Properties predicted by machine learning for known or invented materials (not calculations)

Zr4Ta4N11 (P-1, #2), V_N^{0}, N-rich regime by ML-DFT (r2SCAN) -> E_form 3.13 eV
KLaSiS4 (Pnma, #62), V_K^{0}, K-rich regime by ML-r²SCAN+rVV10 -> E_form 4.37 eV
HoMn4Ge2 (P42/mnm, #136), V_Ho^{0}, Ho-rich regime by ML-DFT (r2SCAN) -> E_form 3.67 eV
Cu2ZnSnTe2S2 (C2, #5), V_S^{0}, S-rich regime by ML-r²SCAN+rVV10 -> E_form 2.03 eV